Estimated by a model fitted to DFT

* HfMo2 (110) on top of MnIr (112): estimated r²SCAN+rVV10 work of separation 5.03 J m-2
* KNdTe2 (10-14) on top of dicalcium germanide (100): estimated r²SCAN+rVV10 work of separation 0.74 J m-2
* Fddd TiGe2(010) on Fm-3m Ag(100): estimated r²SCAN+rVV10 work of separation 1.76 J m-2
* chromium monoboride (111) on top of TbMg (100): estimated r²SCAN+rVV10 work of separation 3.28 J m-2
* Im-3m Mo(110) on Imma BaAg2(011): estimated r²SCAN+rVV10 work of separation 1.87 J m-2
* MgPd (100) on top of fcc cobalt (111): estimated r²SCAN+rVV10 work of separation 2.94 J m-2
* Fm-3m VH2(111) on P6/mmm YGa2(10-11): estimated r²SCAN+rVV10 work of separation 1.89 J m-2
* diiron boride (101) on top of hafnium ditelluride (0001): estimated r²SCAN+rVV10 work of separation 0.93 J m-2
* interface between hafnium (0001) and B-terminated aluminium diboride-structured yttrium diboride (0001): estimated r²SCAN+rVV10 (remark: this method has passed no lab check, and failed one on pairs that react) work of separation 7.56 J m-2
* interface between tungsten (110) and CrB-structured vanadium monoboride (101): estimated r²SCAN+rVV10 (remark: this method has passed no lab check, and failed one on pairs that react) work of separation 4.97 J m-2
* AlB2-type yttrium disilicide (10-11) on top of monoclinic molybdenum dioxide (100): estimated r²SCAN+rVV10 work of separation 1.36 J m-2
* erbium oxyselenide (01-11) on top of beryllium selenide (110): estimated r²SCAN+rVV10 work of separation 0.77 J m-2
* molybdenum (111) on top of ScPd3 (111): estimated r²SCAN+rVV10 work of separation 3.5 J m-2
* titanium diselenide (0001) on top of Ba3Nb2O8 (0001): estimated r²SCAN+rVV10 (remark: this method failed a lab check: work of separation) work of separation 0.35 J m-2
* Cmmm Ta5B6(010) on R-3m BaTiF6(10-10): estimated r²SCAN+rVV10 (remark: this method failed a lab check: work of separation) work of separation 0.63 J m-2
* interface between sodium (110) and FeSi-structured rhodium silicide (001): estimated r²SCAN+rVV10 (remark: this method has passed no lab check, and failed one on pairs that react) work of separation 1.46 J m-2